Estimates, from a fitted model

compound | ML-estimated Debye temperature θ_D [kelvin]
V2Sn16.16Si4.04 = 220
V3Y2O = 340
AgSb2 = 180
BeSiSb2 = 340
tetragonal Co2CaC2 (I4/mmm) = 480
AlK2H2Cl5O = 210
Lu0.3MnSc0.7Si = 430
Ir0.91Se1.92S0.08 = 250
Zn2BaSr2P2O2 = 310
LiSi2 = 560
trigonal Co2Te2.97S0.03 (P-31c) = 250
Cr2SrSi2C = 480
PbLi2Y = 250
Co2B0.8Cl0.2 = 490
triclinic W2NiGdO8 (P-1) = 380
Co0.2Ga2.8O4 = 550
Zn6Mn4Ge5O20 = 420
Si0.38Ta2V3.62 = 350
La3Te5 = 210
Ni0.9Pt0.1 (Fm-3m) = 420
Ba5Co2TiAs6 = 230
Ag3PdTe4 = 150
cubic CuRh2Se3.92Te0.08 (Fd-3m) = 200
CuF = 230
SiRh2O5 = 490
Pd2InTm2 = 210
LiCo2As2 = 300
MnTa3O6 = 380
Ti0.99Sb0.01O2 = 760
Cr2SmSi2C = 500
Zn2MnSr2P2O2 = 290
BaSb2Au = 190